* SrScRh<sub>2</sub>Ga<sub>4</sub> (Amm2): ML-r2SCAN plasmonic quality −ε1/ε2 at 633 nm 0.39
* La<sub>3</sub>MgK<sub>3</sub> (Cmcm): ML-r2SCAN plasmonic quality −ε1/ε2 at 633 nm 0.79
* V12Cu9Ni3Rh4Au4 (Amm2): ML-r2SCAN plasmonic quality −ε1/ε2 at 633 nm 0.09
* Zr<sub>10</sub>Zn<sub>6</sub>In<sub>3</sub>Re<sub>2</sub> (Cmmm): ML-r2SCAN plasmonic quality −ε1/ε2 at 633 nm 0.00